All results below come from a machine-learned surrogate that estimates what the named method would give; none is a calculation or measurement. Some random noise has been added.

ML-predicted HSE06 | Ni at a site normally held by Ca with the Te_F substitutional defect as its nearest neighbour in fluorite CaF2 | association energy (energy released on pairing, with all species neutral) | 7.2 eV
Within ML-predicted HSE06, the pair binding energy for the 1NN complex of the P-on-O substitution with the B interstitial in rhombohedral LaAlO3 (remark: all defects neutral) comes to about 4.82 eV.
ML-predicted r2SCAN+rVV10 predicts the relaxed adhesion energy (work per area to split the interface, minimized over which surface keeps the impurity) for the interface between W(110) and β-gallia-type Ga2O3(100) containing an amount of H equivalent to 1/3 ML (remark: this method failed a lab check: a work of adhesion's change between two substrates) to be 1.2 J/m2.
Within the ML-predicted HSE06 approximation, the defect-pair binding energy for Si (Fd-3m) containing an extra C atom between lattice sites and Sn at a site normally held by Si as nearest neighbours (remark: all defects neutral) takes the value about 0.84 eV.
With exchange and correlation described by ML-predicted r2SCAN, the relaxed separation work for the In(101)/ScB2(10-11) (aluminium diboride structure) interface after the addition of Cl impurities at 1.3e15 cm⁻² (remark: not checked against measurements) is 1.1 J/m².
